# Output of a DFT surrogate for possibly hypothetical materials (not calculations)

Crystal & Symmetry & System & Functional & Remark & Result \\
\hline
P63/mmc Mg(0001) on I4/mcm CoSn2(101) & - & - & ML-r²SCAN+rVV10 & this method failed a lab check & ideal work of separation (W_sep) 1.37 J m-2 \\
Hf3NbMo2O12 & P42nm & interstitial O & ML-hybrid DFT (HSE06) & further charges may be stable & (+/0) CTL above the VBM 0.49 eV \\
Ag2BeSnS4 & I-4 & - & ML-DFT (r2SCAN) & - & direction-averaged phonon thermal conductivity of the isotopically pure crystal at 300 K from the Boltzmann transport equation with r2SCAN 0.96 W/(m·K) \\
ZnCdTe (Zn content 31.25%)/MgS0.25Se0.4375Te0.3125 heterojunction, strained to ZnTe (001) & - & - & ML-HSE06 + SOC & this method failed a lab check & electron barrier from Zn0.3125Cd0.6875Te into MgS0.25Se0.4375Te0.3125 0.34 eV \\
Ru2SrB2 & I4/mmm & - & ML-DFT (r2SCAN) & - & electrical resistivity at 300 K 31.5 μΩ-cm \\
MgBi6F12 & R-3 & - & ML-DFT (r2SCAN) & - & bulk elastic modulus 46.5 GPa \\
Ti2VIn & P63/mmc & - & ML-DFT (r2SCAN) & - & predicted electronic band gap 0.00 eV \\
La2Sn5 on a 3C-SiC(100) substrate & - & - & ML-r²SCAN with HSE06 band edges & this method failed a lab check & Schottky barrier height for electrons 0.41 eV \\
amorphous Ta59Si41 oxide & - & - & ML-DFT (r2SCAN) & a learned potential made the glass & formation energy E_f -2.92 eV/atom \\
As & R-3m & Co as a dilute alloying solute & ML-r²SCAN+rVV10 & - & solution energy relative to the elemental solute 0.95 eV \\
Sn3Mn2Sc4Te12 & P21212 & Sc interstitial, growth conditions giving the lowest defect formation energy & ML-r²SCAN+rVV10 with HSE06 band edges & further charges may be stable & formation energy (E_F = E_g/2) 1.87 eV \\
CoSrSbO5 & I-42m & Co vacancy defect, growth conditions giving the lowest defect formation energy & ML-r²SCAN with HSE06 band edges & further charges may be stable & formation energy (E_F = E_g/2) 2.97 eV \\
Cu0.6Y0.4O1.2 on an InGaAs2 substrate & - & - & ML-r²SCAN with hybrid band edges & a learned potential made the glass; this method failed a lab check & electron barrier from InGaAs2 into Cu0.6Y0.4O1.2 1.75 eV \\
SnSrSe3 & Pnma & - & ML-DFT (r2SCAN) & - & static k value 19.3 \\
CuCaSrGe2Si & Fmmm & - & ML-hybrid DFT (HSE06) & - & predicted electronic band gap 0.00 eV \\
Cu3Ag3Mn2 & Pmmm & - & ML-DFT (r2SCAN) & - & Drude plasma frequency 5.81 eV \\
Ni2Si on a N-terminated diamond(100) substrate & - & - & ML-DFT (r2SCAN) & - & interfacial energy γ 3.58 J m-2 \\
NiCo4FeHf2B2 & P-3m1 & - & ML-DFT (r2SCAN) & - & formation energy per atom -0.36 eV/atom \\
C2/c Y2MoO6(100) on P42/nmc HfO2(100) & - & - & ML-r²SCAN+rVV10 with HSE06 band edges & - & hole barrier from Y2MoO6 into HfO2 0.55 eV \\
B1 CdO & - & O interstitial, growth conditions giving the lowest defect formation energy & ML-r²SCAN with HSE06 band edges & further charges may be stable & formation energy (E_F = E_g/2) 2.33 eV \\
Bi15Zn2K19Te12S22 & Immm & - & ML-r²SCAN+rVV10 & - & bulk elastic modulus 34.8 GPa \\
β-Al1.25In0.5Ga0.25O3/β-(In0.25Ga0.75)2O3 heterojunction, strained to β-Al0.75Ga1.25O3 (−201) & - & - & an ML model of a dielectric-dependent hybrid + SOC & this method failed a lab check & electron barrier from β-Al1.25In0.5Ga0.25O3 into β-In0.5Ga1.5O3 -0.79 eV \\
Nb4TlC2 & P63/mmc & neutral C vacancy, C-rich & ML-DFT (r2SCAN) & - & E_form 2.52 eV \\
GaPSe3O & P1 & - & ML-hybrid DFT (HSE06) & - & high-frequency dielectric constant 5.19 \\
B27As26N & P1 & S dopant on a N site & ML-hybrid DFT (HSE06) & further charges may be stable & acceptor ionization energy (0/−) 1.69 eV \\
ZrVCrB3Mo2W & C2 & - & ML-DFT (r2SCAN) & - & formation energy per atom -0.48 eV/atom \\
AlDy2AuSe4 & I-4 & - & ML-r²SCAN+rVV10 & - & conduction-band effective mass 0.59 m0 \\
Zr4CaN6 & Cmcm & - & ML-DFT (r2SCAN) & - & bulk elastic modulus 189 GPa \\
In0.3125Ga0.6875As0.0625Sb0.9375/Cd0.5Mg0.5S0.4375Se0.5625 heterojunction, strained to InAs (001) & - & - & ML-HSE06 + SOC & this method failed a lab check & hole barrier from In0.3125Ga0.6875As0.0625Sb0.9375 into Cd0.5Mg0.5S0.4375Se0.5625 2.03 eV \\
amorphous Sn0.8Dy0.2O1.9 on monolayer MoS2 & - & - & ML-r²SCAN with hybrid band edges & a learned potential made the glass; this method failed a lab check; 4f levels left out & electron barrier from MoS2 into Sn0.8Dy0.2O1.9 -0.67 eV \\
Fe3PtP8 & P2/m & neutral Pt vacancy, Pt-rich & ML-DFT (r2SCAN) & - & E_form 3.78 eV \\
VKO3 & C2/c & at T = 300 K & ML-DFT (r2SCAN) & - & isotopically pure κ_ph 1.03 W/(m·K) \\